Surrogate-model predictions

ML-estimated r²SCAN+rVV10 predicts that CsCl-type PrMg(110)/hexagonal BN(0001) (remark: this method failed a lab check: work of separation) has a work of separation of 0.31 J m⁻².
ML-estimated r²SCAN+rVV10 gives P6/mmm YSi2(11-20) on P-3m1 PtTe2(0001) a work of separation of 0.77 J m⁻².
ML-estimated r²SCAN+rVV10 predicts that orthorhombic BaMgF4(010)/rhombohedral LaSb5O12(10-14) has a work of separation of 0.45 J m⁻².
ML-estimated r²SCAN+rVV10 gives P213 RhSi(100) on P-62m Pt2Ge(10-11) a work of separation of 3.03 J m⁻².
ML-estimated r²SCAN+rVV10 predicts that cubic Sc3InN(100)/cubic perovskite RbCaF3(100) (remark: this method failed a lab check: work of separation) has a work of separation of 1.3 J m⁻².
ML-estimated r²SCAN+rVV10 predicts that P6/mmm CoSn(20-21) on P-31c Ti3O(10-10) has a work of separation of 3.14 J m⁻².
ML-estimated r²SCAN+rVV10 gives body-centered cubic Ta(110)/cubic CrN(100) (remark: this method failed a lab check: work of separation) a work of separation of 2.62 J m⁻².
ML-estimated r²SCAN+rVV10 gives tetragonal FePt(001)/AlB2-type YbSi2(11-20) a work of separation of 3.47 J m⁻².
ML-estimated r²SCAN+rVV10 gives cubic HfW2(110)/hexagonal Mg(10-10) a work of separation of 2.95 J m⁻².
ML-estimated r²SCAN+rVV10 gives orthorhombic PdSi(101)/body-centered cubic Na(110) a work of separation of 1.51 J m⁻².
ML-estimated r²SCAN+rVV10 gives cubic Ca3BiN(100)/trirutile MgSb2O6(001) a work of separation of 2.87 J m⁻².
ML-estimated r²SCAN+rVV10 gives cubic Fe(110)/W5Si3-type V5Si3(101) a work of separation of 4.68 J m⁻².